Q: What does ML-DFT (r2SCAN) give for a ZrRu2 contact to AlSb (110)?
A: The energy per unit interface area is 0.4 J m-2.